Estimates from a network trained on simulations

Ge/In₀.₃₁₂₅Al₀.₆₈₇₅As₀.₁₂₅P₀.₈₇₅ heterostructure, coherently strained to (110)-oriented Al₀.₅₆₂₅Ga₀.₄₃₇₅P / ML-HSE06 + spin-orbit coupling (remark: this method failed a lab check) / hole barrier from the first layer into the second 1.45 eV
Zn₀.₈₁₂₅Mg₀.₁₈₇₅S₀.₃₁₂₅Se₀.₆₈₇₅/Si₁₋ₓGeₓ (x = 0.96875) heterostructure, coherently strained to (001)-oriented GaAs / ML-HSE06 + spin-orbit coupling (remark: this method failed a lab check) / hole barrier from the first layer into the second -1.80 eV
CdTe/Cd0.875Mg0.125Te on HgTe(001) / ML-HSE06 + spin-orbit coupling (remark: this method failed a lab check) / hole barrier from the first layer into the second 0.07 eV
InₓGa₁₋ₓSb (x = 0.5)/InAs heterostructure, coherently strained to (001)-oriented In₀.₂₅Al₀.₇₅Sb / ML-HSE06 + spin-orbit coupling (remark: this method failed a lab check) / hole barrier from the first layer into the second 0.48 eV
ZnₓCd₁₋ₓS (x = 0.6875)/HgₓMg₁₋ₓS (x = 0.3125) heterostructure, coherently strained to (001)-oriented GaAs / ML-HSE06 + spin-orbit coupling (remark: this method failed a lab check) / hole barrier from the first layer into the second 0.28 eV
In₀.₈₁₂₅Ga₀.₁₈₇₅As₀.₅₆₂₅P₀.₄₃₇₅/In₀.₅₆₂₅Al₀.₁₈₇₅Ga₀.₂₅As heterostructure, coherently strained to (110)-oriented GaAs / ML-HSE06 + spin-orbit coupling (remark: this method failed a lab check) / hole barrier from the first layer into the second -0.06 eV
Cd0.375Mg0.625Te/AlSb on CdTe(110) / ML-HSE06 + spin-orbit coupling (remark: this method failed a lab check) / hole barrier from the first layer into the second -1.05 eV
AlAs0.75Sb0.25/In0.125Al0.1875Ga0.6875As0.5625Sb0.4375 on ZnTe(001) / ML-HSE06 + spin-orbit coupling (remark: this method failed a lab check) / hole barrier from the first layer into the second -0.41 eV
Al₀.₃₁₂₅Ga₀.₆₈₇₅As₀.₁₂₅P₀.₈₇₅/GaAs₁₋ₓPₓ (x = 0.5) heterostructure, coherently strained to (001)-oriented GaAs / ML-HSE06 + spin-orbit coupling (remark: this method failed a lab check) / hole barrier from the first layer into the second -0.28 eV
InAs0.75P0.25/Al0.375Ga0.625As0.0625Sb0.9375 on GaAs0.25Sb0.75(001) / ML-HSE06 + spin-orbit coupling (remark: this method failed a lab check) / hole barrier from the first layer into the second -0.58 eV
Si₁₋ₓGeₓ (x = 0.84375)/Hg₀.₁₂₅Mg₀.₈₇₅S₀.₃₇₅Se₀.₆₂₅ heterostructure, coherently strained to (110)-oriented Si₀.₀₃₁₂₅Ge₀.₉₆₈₇₅ / ML-HSE06 + spin-orbit coupling (remark: this method failed a lab check) / hole barrier from the first layer into the second 2.05 eV
GaAs₁₋ₓSbₓ (x = 0.0625)/GaAs heterostructure, coherently strained to (110)-oriented GaAs / ML-HSE06 + spin-orbit coupling (remark: this method failed a lab check) / hole barrier from the first layer into the second 0.12 eV